Properties predicted by machine learning (not first-principles results):

We ran ML-r²SCAN with HSE06 band edges on K on Al's site in KAl2PSe2 in P-4m2 (in the growth that favours it most) (remark: further charges may be stable) and found that its energy of formation for net charge -1 with the electron chemical potential at the VBM is 3.97 eV.

When a Mn-on-Y substitution in F5SrY in C2/c (in the growth that favours it most) is calculated with ML-r²SCAN with HSE06 band edges (remark: further charges may be stable), the energy of formation for net charge -1 with the electron chemical potential at the VBM is 5.22 eV.